Machine-learning estimates, not calculations

Mg2PN3(100)/MgTi2O5(001) stack by surrogate r2SCAN+rVV10 -> work of separation 1.25 J/m²
NaNO3(10-11)/hexagonal GaN(11-20) stack by surrogate r2SCAN+rVV10 -> work of separation 0.57 J/m²
Yb(100)/Ag(111) stack by surrogate r2SCAN+rVV10 -> work of separation 2.02 J/m²
BaPd(010)/hexagonal Co(0001) stack by surrogate r2SCAN+rVV10 -> work of separation 1.67 J/m²
YB4(100)/Bi(0001) stack by surrogate r2SCAN+rVV10 -> work of separation 1.06 J/m²
NbSb2(20-1)/Sb(0001) stack by surrogate r2SCAN+rVV10 -> work of separation 0.58 J/m²
Pm-3m BaNbO3(100) on Pm-3m NbIr3(100) by surrogate r2SCAN+rVV10 -> work of separation 4.21 J/m²
MgAg(100)/MgF2(100) stack by surrogate r2SCAN+rVV10 (remark: this method failed a lab check: work of separation) -> work of separation 0.55 J/m²
LiZn(111)/Nb3Pt(111) stack by surrogate r2SCAN+rVV10 -> work of separation 2.98 J/m²
TaTe2(20-1)/Ir2Si(001) stack by surrogate r2SCAN+rVV10 -> work of separation 1.19 J/m²
Im-3m W(100) on R-3m RbTmO2(10-14) by surrogate r2SCAN+rVV10 (remark: this method failed a lab check: work of separation) -> work of separation 1.79 J/m²
RbCaF3(110)/In2Ge2O7(010) stack by surrogate r2SCAN+rVV10 -> work of separation 1.14 J/m²
HfW2(110)/NbRh3(110) stack by surrogate r2SCAN+rVV10 -> work of separation 6.15 J/m²
WC(10-11)/VIr3(100) stack by surrogate r2SCAN+rVV10 -> work of separation 5.62 J/m²
NbIr3(110)/MgBr2(0001) stack by surrogate r2SCAN+rVV10 (remark: this method failed a lab check: work of separation) -> work of separation 0.55 J/m²
Pm-3m TlCl(110) on Pbca HfO2(010) by surrogate r2SCAN+rVV10 -> work of separation 1.04 J/m²
Ru(10-11)/NbGa3(101) stack by surrogate r2SCAN+rVV10 -> work of separation 4.52 J/m²
Fd-3m YRh2(100) on Fm-3m BaSe(100) by surrogate r2SCAN+rVV10 (remark: this method failed a lab check: work of separation) -> work of separation 1.16 J/m²
Tb(10-11)/RbDyO2(10-14) stack by surrogate r2SCAN+rVV10 (remark: this method failed a lab check: work of separation) -> work of separation 1.26 J/m²
ThNi2(10-10)/ScAs(100) stack by surrogate r2SCAN+rVV10 -> work of separation 2.75 J/m²
Pt2B(0001)/rhombohedral GeTe(11-20) stack by surrogate r2SCAN+rVV10 (remark: this method failed a lab check: work of separation) -> work of separation 1.76 J/m²
P3121 IrGe4(0001) on Im-3m Ta(110) by surrogate r2SCAN+rVV10 -> work of separation 3.92 J/m²
In(001)/GaBO3(10-11) stack by surrogate r2SCAN+rVV10 (remark: this method failed a lab check: work of separation) -> work of separation 0.92 J/m²
Ir(111)/KErS2(0001) stack by surrogate r2SCAN+rVV10 (remark: this method failed a lab check: work of separation) -> work of separation 0.48 J/m²
Li(110)/P2O5(100) stack by surrogate r2SCAN+rVV10 (remark: this method failed a lab check: work of separation) -> work of separation 1.02 J/m²
HfB2(11-20)/Ag(100) stack by surrogate r2SCAN+rVV10 -> work of separation 2.8 J/m²
TaAs(103)/Pt(100) stack by surrogate r2SCAN+rVV10 -> work of separation 3.56 J/m²
DyH2(111)/Li(110) stack by surrogate r2SCAN+rVV10 -> work of separation 0.98 J/m²
Ge2As2Te5(0001)/cubic ZrO2(111) stack by surrogate r2SCAN+rVV10 -> work of separation 0.3 J/m²
Cu2HgSiTe4(001)/Ba2CaWO6(001) stack by surrogate r2SCAN+rVV10 -> work of separation 1.02 J/m²
ScRh3(100)/AgGaS2(101) stack by surrogate r2SCAN+rVV10 (remark: this method failed a lab check: work of separation) -> work of separation 2.42 J/m²
Fm-3m MgS(100) on Pnma Ba3GeO(010) by surrogate r2SCAN+rVV10 -> work of separation 0.77 J/m²